# Surrogate-model predictions for real and hypothetical materials

[ML-HSE06 hybrid DFT] Sc6WS12 [R-3, No. 148]: birefringence = 0.037
[ML-r2SCAN meta-GGA] YZnSb [P-6m2, No. 187]: Young's modulus = 102 GPa
[ML-r2SCAN + SOC] Zn3P11 [Cm]: valence spin splitting coefficient α = 0.0881 eV Å
[ML-r2SCAN meta-GGA] Ag5AuCl4 [Cm, No. 8]: elastic constant (C11) = 50 GPa
[ML-r2SCAN+rVV10 shifted to the HSE06 gap] Tl12H11ClN4O2 [P-1, No. 2]: onset of direct absorption at 10 per μm = 2.48 eV
[ML-r2SCAN meta-GGA] YCuTaSi2 [I-4m2, No. 119]: elastic constant (C33) = 246 GPa
[ML-r2SCAN with HSE06 band edges] Ca9Ti6Ga4O27 [Aea2], Nb on Ti's site (remark: further charges may be stable): transition level below conduction band (+1/0) = 0.47 eV
[ML-r2SCAN+rVV10] LiMgI3 [P21/m, No. 11]: cohesive energy with spin-orbit coupling = 2.64 eV/atom
[ML-r2SCAN+rVV10] Sr3As2 [Pnma, No. 62]: gap slope with pressure = 43 meV/GPa
[ML-r2SCAN meta-GGA] La2TaGe2 [P4/mbm, No. 127]: Young's modulus = 121 GPa
[ML-r2SCAN with HSE06 band edges] BeSiAs2 [I-42d, No. 122], Si_Be, defect formation energy minimized over growth conditions (remark: further charges may be stable): formation energy with Fermi level at valence band top (charge 0) = 2.44 eV
[ML-r2SCAN meta-GGA] VPd6Bi [P4/mmm]: largest spin moment within a sphere = 1.80 μB
[ML-r2SCAN meta-GGA] ZrZnBi2 [I4/mcm, No. 140]: isochoric specific heat at 298 K = 0.172 J/(g K)
[ML-r2SCAN meta-GGA] Ca2LaCo2 [P-3m1, No. 164]: absorption of a small sphere in water (700 to 1350 nm) = 6.97 μm²/μm³
[ML-r2SCAN meta-GGA] RbCr2Zr2N5 [P1, No. 1]: Young's modulus = 146 GPa
[ML-r2SCAN meta-GGA] Pr2Th3 [R-3m, No. 166]: cohesive energy with spin-orbit coupling = 4.77 eV/atom
[ML-HSE06 hybrid DFT] Cs3Ca6Mg2Cd2Br23 [P4/nmm]: estimated least direct gap = 4.25 eV
[ML-r2SCAN meta-GGA] YCu12Rh6 [R-3m, No. 166]: cohesive energy = 4.44 eV/atom
[ML-GGA-PBEsol] ScZr2B [P63/mmc, No. 194]: Young's modulus = 107 GPa
[ML-r2SCAN+rVV10] Pnma LaCrO3(100) on P-3m1 AgScSe2(10-10): interface dipole = -1.23 eV
[ML-r2SCAN meta-GGA] ordered Cs0.5Rb5Na0.5BaSi8O20 [Pm, No. 6]: volume = 16.9 Å³/atom
[ML-r2SCAN meta-GGA] Ca4CuAgS2 [Amm2, No. 38]: interband ε2 (1.25 eV) = 10.8
[ML-r2SCAN meta-GGA] Cu3ZrO5 [P21, No. 4]: highest phonon frequency = 695 cm-1
[ML-r2SCAN+rVV10 and r2SCAN] ordered Ba0.5Sr3.5As7PSe2S14 [P21/c, No. 14]: electron Frohlich coupling = 2.14